| Formula | Theory | Remark | Effective work function [eV] |
|---|---|---|---|
| largely disordered LuZn gate electrode on ZrO2, with 4.5 interfacial O atoms per nm² | ML-r2SCAN | a learned potential made the glass; this method failed a lab check | 3.49 |